Crystal; Symmetry; Case; Theory; Remark; Result
PrMn2O5; Pbam; -; ML-r2SCAN+U; without LO-TO splitting; maximum zone-center phonon frequency (no LO-TO splitting) 692 1/cm
Pm-3m ZrRu(100)/F-43m TaRuSb(110) interface; -; -; ML-r2SCAN+rVV10; this method failed a lab check; work of interfacial separation 4.0 J/m^2
Mg2 P4 Si1 Sn1; #82; Ni_Sn center; ML-r2SCAN with HSE06 band edges; further charges may be stable; (-1/0) thermodynamic transition level above the valence band edge 0.9 eV
Ag1 Ga1 Sc1 Zr1; #216; -; ML-DFT-r2SCAN; -; G 33 GPa
Fd-3m ZrW2(100)/I-4 Cu2ZnSnSe4(100) interface; -; -; ML-r2SCAN+rVV10; this method failed a lab check; work of interfacial separation 3.5 J/m^2
WTeSe glass (atomic ratio W:Te:Se = 7:45:48); -; -; ML-r2SCAN+rVV10; a learned potential made the glass; energy of formation 0.0 eV/atom
F-43m CdS(100) covered by Pm-3m NdZn(100); -; -; ML-r2SCAN+rVV10 with HSE06 band edges; "this method failed a lab check; 4f levels left out"; φBn 0.1 eV
Ge1 Po1 S2; #57; -; ML-r2SCAN+rVV10; -; E_form -0.2 eV/atom
junction between Sr0.5Pb0.5TiO3 and PbTiO3 (substrate: KTaO3(001)); -; -; an ML model of a dielectric-dependent hybrid + SOC; this method failed a lab check; conduction-band offset (PbTiO3 minus Sr0.5Pb0.5TiO3) -0.1 eV
Ag(001) coating on β-YF3-structured YF3(001); -; -; ML-r2SCAN+rVV10 with HSE06 band edges; -; φBn 4.3 eV
Cs1 Ga1 Mo2 O9 Si1; #2; -; ML-DFT-r2SCAN; -; ε(0) 7
Pb15CdFe32; C2; -; ML-DFT-HSE06; -; predicted band-gap energy 0.0 eV
Al0.5625Ga0.4375As0.4375Sb0.5625/In0.3125Al0.6875As0.9375P0.0625 on InAs(001); -; -; ML-HSE06 + SOC; this method failed a lab check; conduction-band offset (In0.3125Al0.6875As0.9375P0.0625 minus Al0.5625Ga0.4375As0.4375Sb0.5625) -0.2 eV
AlBNH glass (atomic ratio Al:B:N:H = 19:10:22:49, 2.419 g/cc); -; -; ML-r2SCAN+rVV10; a learned potential made the glass; energy of formation -0.6 eV/atom
Cu1 Lu1 S2 Se1 Sr1; #63; -; ML-DFT-r2SCAN; -; CBM effective mass 0.7 m_0
Cd1 Cu2 Gd2; #127; -; ML-DFT-r2SCAN; -; bulk modulus K 71 GPa